Estimates, from a fitted model

# ML-estimated band gap [eV]; ML-estimated thermal conductivity [W/(m K)]
EuKCl3: 3.09 1.15
RhBr3: 1.50 1.96
Zn0.96Ca0.04F2: 8.16 5.1
Hf0.52Ti0.48Se2: 0.32 2.76
SrKAsS4: 2.86 1.26
CoH5C9O5: 3.03 2.94
Tb0.7In0.3ScO3: 4.85 2.23
GaRbSi2O6: 6.41 2.87
R-3 NaBiBa2Se6: 1.16 0.51
R-3m NaScS1.8Te0.2: 2.53 2.68
PdIrS4: 0.88 33.2
Mg3Sb1.75Bi0.25: 0.53 1.36
Sm2GeCr2O8: 3.04 2.86
Fm-3m Ba2Mg0.96Na0.04MoO6: 2.73 4.08
InGa0.95Al0.05As2: 0.85 7.0
BeCd3Se4: 2.27 2.52
Sr2SiO1.6S2.4: 4.26 1.53
Ni3PSe4I: 1.39 2.23
P-1 NaZnBO3: 3.12 2.78
TlSm3S5: 2.13 1.10
Bi2CaSr2: 0.73 1.22
KIn0.5Ga0.5Se2: 2.58 1.10
In3Ga0.26Al0.74Sb4: 0.53 4.02
CoTa1.94Nb0.06O5.85N0.1: 3.01 2.94